Learned estimates of DFT results for materials that may not exist (not first-principles results).

When Mg2SiN4 [P-4] is calculated with ML-DFT-r2SCAN, the E_f is -0.74 eV atom⁻¹.
We ran ML-DFT-HSE06 on AgGaSi2P4 [I-4] and found that its E_f is -0.25 eV atom⁻¹.
We ran ML-r2SCAN+rVV10 on (Cl3)(AsF6) [P21/c] and found that its E_f is -1.57 eV atom⁻¹.
We ran ML-r2SCAN+U on Rb2PuCl5 [Pnma] and found that its E_f is -2.42 eV atom⁻¹.